Machine-learning estimates, not calculations

P21/m Nb2Se3(10-1) on P42/mnm TaO2(110); ML-predicted r²SCAN+rVV10; work of separation: 0.6 J/m²